Machine-learning estimates (not calculations)

ML-r2SCAN+rVV10 predicts that Rb3Pu2PaTe4P2 (space group C2/m) has a bulk elastic modulus of 32.1 GPa.
ML-r2SCAN+U gives VMoO2 (space group Pc) a shear modulus G of 73 GPa.